Crystal; Space group; System; Functional; Result
Be2MgSe3; #9; -; ML-r²SCAN+rVV10; directionally averaged lattice thermal conductivity κl at 300 K for a monoisotopic composition (Peierls–Boltzmann equation, r2SCAN) 22.3 W/(m·K)
Zn2TeSe; R3m; at 300 K; ML-r²SCAN+rVV10; kL (no isotope scattering) 12.4 W/(m·K)
InDyO3; #25; 300 K; ML-r²SCAN; kL (no isotope scattering) 5.6 W/(m·K)
Sb2OS2; #12; 300 K; ML-r²SCAN+rVV10; kL (no isotope scattering) 2.49 W/(m·K)